| Compound | Space group | Case | Theory | Remark | Result |
|---|---|---|---|---|---|
| Pnma Sr2Ge(001) on P3221 SiO2(10-10) | - | - | ML-r2SCAN+rVV10 with HSE06 band edges | - | valence band lineup (film measured from the substrate) 5.00 eV |
| BaRhRuO6 | P312 | - | ML-PBEsol+U | - | ion-clamped dielectric constant 13.4 |
| VPO5 | Cc | (001) surface | ML-r2SCAN | - | ionisation energy 8.66 eV |
| Cd2GeSiP4 | I-4 | substitutional As on the Si site, optimal growth conditions for forming the defect | ML-r2SCAN with HSE06 band edges | further charges may be stable | formation energy ΔEf with the Fermi level at the center of the bandgap 1.25 eV |
| 1L-WSSe (S side down) in contact with Ru (10-11) | - | - | ML-r2SCAN+rVV10 with HSE06 band edges | this method failed a lab check | n-type Schottky barrier 0.74 eV |
| AgKLiAlF6 | Pnma | - | ML-r2SCAN | - | shear elastic modulus 26.2 GPa |
| LaNb12Al3N4 | Cmmm | - | ML-r2SCAN | - | shear elastic modulus 80 GPa |
| AgScI4 | C2/m | (100) facet | ML-r2SCAN+D4 | - | ionisation energy 5.92 eV |
| ZrN (100)/PrMg2 (111), lattice match 3 | - | - | ML-r2SCAN+rVV10 | this method failed a lab check | interface separation energy 1.72 J m⁻² |
| Sr4Sb2N | I4/mmm | Sr_Sb + Sb_Sr antisite pair, charge: 0 | ML-r2SCAN | - | swap energy ΔE_swap for two nearby atoms 4.28 eV |
| La3Mg2Ni10Ge3P7 | I4mm | - | ML-HSE06 | - | predicted Eg 0.00 eV |
| CuCrTiO4 | P4122 | - | ML-r2SCAN+U and HSE06 | - | ion-clamped dielectric constant 6.69 |
| Mg3TiCO7 | R-3 | - | ML-r2SCAN+rVV10, averaged at 300 K | - | direction-averaged hole mass 6.5 m_e |
| In0.5625Ga0.4375As0.125P0.875/Al0.3125Ga0.6875As0.75Sb0.25 on In0.125Ga0.875P(001) | - | - | ML-HSE06+SOC | this method failed a lab check | conduction band lineup (second layer measured from the first layer) 0.04 eV |
| Al2SiTe | I-42d | (110) facet | ML-r2SCAN | - | energy of adsorption of CO (r²SCAN meta-GGA) -0.63 eV |
| Mn2HfSe4 | P2/c | - | ML-r2SCAN | without LO-TO splitting | top zone-centre optical mode 237 cm-1 |
| TiO2 (titanium(IV) oxide) | C2/m | O vacancy | ML-DD-RSH-CAM | further charges may be stable | (1+/0) thermodynamic transition level above the valence band edge 4.94 eV |
| FrAg4Cl7 | Immm | (001) facet | ML-r2SCAN+rVV10 | - | surface energy per unit area 0.29 J m⁻² |
| CaSn2Sb | Pnna | - | ML-r2SCAN+rVV10 | - | formation energy from the elements -0.45 eV per atom |
| Co (0001)/Y2Si2O7 (111) (thortveitite structure) interface | - | - | ML-r2SCAN+rVV10 with HSE06 band edges | - | n-type Schottky barrier 2.46 eV |
| Sr7Sn3N2 | Cmmm | (041) facet | ML-r2SCAN | - | surface energy per unit area 0.64 J m⁻² |
| La5Si3/c-BN (001) interface | - | - | ML-r2SCAN | - | interfacial energy 2.95 J m⁻² |
| Li2O2 | C2/m | F on O's site | ML-r2SCAN with HSE06 band edges | further charges may be stable | (0/1-) thermodynamic transition level above the valence band edge 2.23 eV |
| Sc3Ir2Ni | P4/mmm | - | ML-r2SCAN | - | intraband plasma frequency 4.64 eV |
| Ru3Ni | R-3m | - | ML-r2SCAN | - | formation energy from the elements 0.11 eV per atom |
| YTiN2 | Fd-3m | - | ML-r2SCAN | - | compression modulus 223 GPa |
| film of CaS (100) on SrNb2O6 (010) | - | - | ML-r2SCAN+rVV10 with HSE06 band edges | - | valence band lineup (film measured from the substrate) 2.32 eV |
| NbReSi | P-62m | (11-21) facet | ML-r2SCAN | - | surface energy per unit area 2.32 J m⁻² |
| AlHg7 | Fm-3m | Hg vacancy migration, path: the easiest | ML-r2SCAN on a learned potential's paths | - | barrier height for migration 0.11 eV |
| CsLiZn12C2 | Cm | - | ML-r2SCAN+rVV10 | - | compression modulus 50.6 GPa |
| 1L-WSSe (S side down) in contact with Ir (111) | - | - | ML-r2SCAN+rVV10 with HSE06 band edges | this method failed a lab check | n-type Schottky barrier 0.75 eV |
| Nb3In/c-BN (110) interface | - | - | ML-r2SCAN | - | interfacial energy 3.37 J m⁻² |